A fitted model's guesses for known or invented materials (not calculations):

ML-HSE06 predicts that Ta on Nb's site in AgNb3O8 [Ibam] (remark: further charges may be stable) has an ε(1+/0) − E_v of 0.54 eV. ML-HSE06 predicts that interstitial zirconium in Y4Zr3O12 [P1] (remark: further charges may be stable) has an ε(1+/0) − E_v of 4.74 eV. ML-HSE06 predicts that interstitial Li in Zn2Ti3O8 [P4332] (remark: further charges may be stable) has an ε(1+/0) − E_v of 4.12 eV. ML-HSE06 predicts that oxygen-site chlorine in In6TeO12 [R-3] (remark: further charges may be stable) has an ε(1+/0) − E_v of 2.91 eV. ML-r2SCAN with HSE06 band edges gives Cl on O's site in SnO2 [P42/mnm] (remark: further charges may be stable) an ε(1+/0) − E_v of 2.81 eV. ML-HSE06 predicts that Hg on Ba's site in Ba2HgSe2 [P4/nmm] (remark: further charges may be stable) has an ε(1+/0) − E_v of 0.13 eV. ML-r2SCAN with HSE06 band edges predicts that oxygen-site arsenic in lanthanum vanadate [P2/c] (remark: further charges may be stable) has an ε(1+/0) − E_v of 2.71 eV. ML-r2SCAN with HSE06 band edges predicts that interstitial oxygen in strontium selenate [Pnma] (remark: further charges may be stable) has an ε(1+/0) − E_v of 1.86 eV. ML-r2SCAN with HSE06 band edges gives Se on Cd's site in CdBe7Se8 [F-43m] (remark: further charges may be stable) an ε(1+/0) − E_v of 0.87 eV. ML-HSE06 predicts that a fluorine vacancy in BaSrAg2S2F2 [P4mm] (remark: further charges may be stable) has an ε(1+/0) − E_v of 2.25 eV. ML-r2SCAN+rVV10 with HSE06 band edges gives interstitial selenium in ordered Sb2Te0.5Se2.5 [P21/c] (remark: further charges may be stable) an ε(1+/0) − E_v of 0.33 eV. ML-DD-RSH-CAM gives silicon-site iron in silicon disulfide [P21/c] (remark: further charges may be stable) an ε(1+/0) − E_v of 0.25 eV. ML-HSE06 gives silver-site strontium in AgAlSeS [Cc] (remark: further charges may be stable) an ε(1+/0) − E_v of 2.67 eV. ML-r2SCAN+rVV10 with HSE06 band edges predicts that sulfur-site fluorine in CsDyS4 [P4/nbm] (remark: further charges may be stable; 4f levels left out) has an ε(1+/0) − E_v of 0.26 eV. ML-HSE06 predicts that a silver antisite on the iron site in Ag2FeAlO4 [P-3m1] (remark: further charges may be stable) has an ε(1+/0) − E_v of 0.21 eV. ML-HSE06 predicts that sulfur-site chlorine in CaB4S7 [Pmn21] (remark: further charges may be stable) has an ε(1+/0) − E_v of 2.84 eV. ML-HSE06 predicts that a nickel antisite on the silver site in AgNiSbTe3 [P212121] (remark: further charges may be stable) has an ε(1+/0) − E_v of 0.38 eV. ML-r2SCAN+rVV10 with HSE06 band edges gives interstitial bromine in ordered CdBr0.5Cl1.5 [R-3m] (remark: further charges may be stable) an ε(1+/0) − E_v of 2.06 eV. ML-HSE06 gives yttrium-site zinc in LiYTe2 [P2/m] (remark: further charges may be stable) an ε(1+/0) − E_v of 0.14 eV. ML-HSE06 predicts that oxygen-site chlorine in Bi3O2S3 [I4/mmm] (remark: further charges may be stable) has an ε(1+/0) − E_v of 0.84 eV. ML-HSE06 gives hydrogen at an interstitial site in orthorhombic dicalcium germanide (remark: further charges may be stable) an ε(1+/0) − E_v of 0.25 eV. ML-r2SCAN with HSE06 band edges gives vanadium-site molybdenum in lutetium orthovanadate [I41/amd] (remark: further charges may be stable) an ε(1+/0) − E_v of 3.73 eV. ML-r2SCAN with HSE06 band edges predicts that Nb on Ti's site in K2TiO3 [Cmcm] (remark: further charges may be stable) has an ε(1+/0) − E_v of 3.98 eV. ML-DD-RSH-CAM gives a boron antisite on the nitrogen site in NaB3N [P-3m1] (remark: further charges may be stable) an ε(1+/0) − E_v of 0.68 eV. ML-HSE06 predicts that palladium at an interstitial site in tantalum pentoxide [Pnma] (remark: further charges may be stable) has an ε(1+/0) − E_v of 3.25 eV. ML-r2SCAN+rVV10 with HSE06 band edges predicts that Li on Hg's site in Hg2ZnSe3 [Cc] (remark: further charges may be stable) has an ε(1+/0) − E_v of 0.01 eV. ML-r2SCAN+rVV10 with HSE06 band edges gives tellurium-site niobium in SeTe [R3m] (remark: further charges may be stable) an ε(1+/0) − E_v of 0.42 eV. ML-HSE06 predicts that a palladium antisite on the yttrium site in Pd2YTaO6 [P21/c] (remark: further charges may be stable) has an ε(1+/0) − E_v of 0.18 eV. ML-r2SCAN with HSE06 band edges gives interstitial aluminum in silver aluminum sulfide [P-4m2] (remark: further charges may be stable) an ε(1+/0) − E_v of 2.34 eV. ML-HSE06 predicts that hydrogen at an interstitial site in nickel oxide [F-43m] (remark: further charges may be stable) has an ε(1+/0) − E_v of 2.11 eV. ML-HSE06 gives O on P's site in Cd2GeP4 [Pnma] (remark: further charges may be stable) an ε(1+/0) − E_v of 0.76 eV. ML-r2SCAN+rVV10 with HSE06 band edges gives Cl on S's site in GeS2 [R-3m] (remark: further charges may be stable) an ε(1+/0) − E_v of 1.55 eV.